According to ML-r2SCAN with HSE06 band edges, interstitial N in Sc3AlN4 [Cm] (remark: further charges may be stable) has a transition level above valence band (0/-1) of 1.78 eV.
According to ML-DFT (r2SCAN), ZnAgMg [Cmcm] has an energy of formation of -0.12 eV per atom.
According to ML-DFT (r2SCAN), Au3Pt/amorphous hafnium oxide, interfacial oxygen 4.5 nm⁻² (remark: a learned potential made the glass; this method failed a lab check) has an effective work function of 6.27 eV.
According to ML-DFT (r2SCAN), a (010)-oriented MgBaSi surface [Pnma] (from the bulk band edges) has an ionization potential of 2.65 eV.
At the ML-hybrid DFT (HSE06) level, AgSbS2 [P4122] shows an estimated band gap of 1.50 eV.
At the ML-HSE06 + SOC level, ZnSe0.9375Te0.0625/Ge on GaAs(110) (remark: this method failed a lab check) shows an electron barrier from the first layer into the second of -0.08 eV.
At the ML-r2SCAN+rVV10 level, a neutral Te vacancy in MgZnTe2 [I-42d] (Te-rich) shows a defect formation energy of 3.68 eV.
At the ML-DFT (r2SCAN) level, ScZn in contact with gallium phosphide (110) shows an interface energy of -0.85 J/m².
At the ML-hybrid DFT (HSE06) level, C15H11AsOS2 [Cc] shows an estimated band gap of 3.38 eV.
According to ML-r2SCAN+U+rVV10, Co2InFrCl8 [P-1] has a mean electron mass of 16.2 electron masses.
According to ML-DFT (r2SCAN), PdAl11Th [P4mm] has a plasma frequency of 5.13 eV.
According to ML-DFT (r2SCAN), Al2CuPtY [I4mm] has a plasma frequency of 5.88 eV.